Task: estimate the ML-r²SCAN result for Ti7SnNb8Sb8O48 in P1.
Answer: estimated band gap 2.41 eV

Task: estimate the ML model of the study of a defect (r2SCAN, against HSE06's band edges) result for Cr(Ni) in monoclinic Mg2Ni3O8 in C2/m, No. 12 (remark: further charges may be stable).
Answer: defect's formation energy in mid-gap, under the growth that favours it 0.63 eV

Task: estimate the ML-r²SCAN result for the (130) surface of HfO2 in Cmcm.
Answer: ionization energy 6.66 eV

Task: estimate the ML-r2SCAN+U result for trigonal CoAs2O6(2-1-11) surface in P-31m, No. 162 (from the bulk band edges).
Answer: ionization energy 7.94 eV

Task: estimate the ML-r2SCAN+rVV10 result for tetragonal BaZnAsF in P4/nmm, No. 129.
Answer: mean lattice thermal conductivity with one isotope of each element at 300 K by the Boltzmann equation in r2SCAN 4.6 W/(m K)

Q: What does ML-HSE06 give for monoclinic B2Mo2O9 in P2/c, No. 13?
A: The energy of formation is -2.04 eV/atom.

Task: estimate the ML-r²SCAN result for tetragonal Hf4Zr6V2Si3Sn3(001) surface in P4mm, No. 99.
Answer: work function 3.64 eV

Q: What does ML-HSEsol give for In4PbSe8 in R3m?
A: The electronic permittivity is 9.0.

Task: estimate the ML-r²SCAN result for a dilute Ru impurity in cubic gold (Au) in Fm-3m, No. 225.
Answer: heat of solution from its element 1.41 eV

Task: estimate the ML-r2SCAN, quasi-harmonic to first order result for monoclinic Li2Zn2InSi2Ru in P21, No. 4.
Answer: mean linear thermal expansion at 300 K by r2SCAN 16.7 10⁻⁶/K

Q: What does ML-r2SCAN+rVV10 give for tetragonal Ac2Si in I4/mcm, No. 140?
A: The shear modulus is 24.1 GPa.

Task: estimate the ML-r2SCAN+rVV10 result for the RhBr2 homobilayer (remark: this method failed a lab check).
Answer: work of separation 0.248 J/m²

Q: What does ML-r2SCAN with HSE06 band edges give for Fe5Si3 on In2AsP(110) (remark: this method failed a lab check)?
A: The electron barrier is -0.19 eV.

Task: estimate the ML-r²SCAN result for the (0001) surface of ZnCa6O(PO4)4 in R-3m.
Answer: surface energy 0.75 J/m2

Task: estimate the ML-r²SCAN result for glassy Si0.47Y0.3La0.23Ox (remark: a learned potential made the glass).
Answer: estimated gap with tail states 4.55 eV

Q: What does ML-r2SCAN+rVV10 give for amorphous Zr67Bi22Nb11 oxide (remark: a learned potential made the glass)?
A: The density is 6.17 g/cm³.

Q: What does ML-r²SCAN give for orthorhombic Ti2Sn3(101) surface in Cmce, No. 64?
A: The surface energy is 1.05 J/m2.

Task: estimate the ML-r²SCAN result for a dilute Ge impurity in hexagonal zirconium (Zr) in P6/mmm, No. 191.
Answer: heat of solution from its element -1.08 eV

Task: estimate the ML model of a learned potential result for amorphous La41Al35Te24 oxide.
Answer: density 4.93 g/cm³

Q: What does ML-r2SCAN+rVV10 give for orthorhombic COF in P212121, No. 19?
A: The energy of formation is -1.27 eV/atom.

Q: What does ML-r2SCAN+rVV10 with HSE06 band edges give for P6/mmm YSi2(10-11) on F-43m AlP(111)B, fit 2 (remark: this method failed a lab check)?
A: The electron barrier is 0.90 eV.

Task: estimate the ML-r²SCAN result for Y2CoCuAl4 in Amm2.
Answer: energy of formation -0.51 eV/atom

Task: estimate the ML-r²SCAN result for MgCuGe in Pnma.
Answer: phonon-limited resistivity at 300 K 13.1 μΩ cm

Task: estimate the ML-HSE06 result for H(i) in monoclinic Ga2(CN2)3 in C2/m, No. 12 (remark: further charges may be stable).
Answer: transition level above valence band (0/-1) 2.45 eV